# A fitted model's guesses for known or invented materials

Crystal & Symmetry & Case & Method & Remark & Result \\
\hline
Mo2Mn4Ga3C3 & C2/c & - & ML-r²SCAN & - & B_0 149 GPa \\
P21/c Pb2O3(100) on R-3m LiRhO2(10-14) & - & - & ML-r2SCAN+rVV10 with HSE06 band edges & - & band offset VBM(Pb₂O₃) − VBM(LiRhO₂) -0.56 eV \\
cubic Gd₄Sn₂Pd₂PbSe₅ & P2₁3 & - & ML-r2SCAN+rVV10 & - & ΔH_f -1.37 eV per atom \\
amorphous Zn₀.₅₉Si₀.₄₁O₀.₈₉₁N₀.₃₄₆ & - & - & ML-r²SCAN & a learned potential made the glass & energy of formation per atom -1.91 eV per atom \\
rhombohedral Ag₃SeO₃F₃ & R3 & - & ML-HSE06 & - & predicted band gap E_g 1.71 eV \\
Si(111) covered by NaBr(100), lattice match 3 & - & - & ML-r2SCAN+rVV10 with HSE06 band edges & - & band offset VBM(NaBr) − VBM(Si) -3.30 eV \\
tetragonal magnesium tin phosphide (MgSnP₂) & I4̄2d & (1 1 0)-oriented surface & ML-BEEF-vdW, on RPBE's structures & - & E_ads(H) from BEEF-vdW -0.29 eV \\
Cu2MgSiTe4 & I-42m & Li on Mg's site & ML-HSE06 & further charges may be stable & (0/1-) charge transition level above the VBM 0.05 eV \\
orthorhombic NaGe₂N₃ & Cmc2₁ & - & ML-HSE06 & - & ion-clamped dielectric constant 4.42 \\
I41/amd ZrSiO4(100) on P42/mnm TiO2(100) & - & - & ML-r2SCAN+rVV10 with HSE06 band edges & - & band offset VBM(ZrSiO₄) − VBM(TiO₂) -0.89 eV \\
cubic bismuth tantalum oxide (Bi₁₂TaO₂₀) & I23 & - & ML-r²SCAN & - & direction-averaged coefficient of linear thermal expansion (CLTE) at 300 K 15.0 ×10⁻⁶ K⁻¹ \\
amorphous Si96Ag4 oxide & - & - & ML-r2SCAN+rVV10 & a learned potential made the glass & volumetric mass density 2.33 g cm⁻³ \\